ML-r2SCAN+rVV10 with HSE06 band edges gives ML BiOBr contacted by Pb(111) (remark: this method failed a lab check) an electron injection barrier of -0.43 eV. ML-r2SCAN+rVV10 with HSE06 band edges predicts that ML BiOCl contacted by Rh(100) (remark: this method failed a lab check) has an electron injection barrier of -0.17 eV. ML-r2SCAN+rVV10 with HSE06 band edges gives ML TiS3 contacted by Pd(110) (remark: this method failed a lab check) an electron injection barrier of 0.35 eV. ML-r2SCAN+rVV10 with HSE06 band edges gives ML α-In2Se3 (octahedral In down) contacted by TaS2 (remark: this method failed a lab check) an electron injection barrier of 0.65 eV.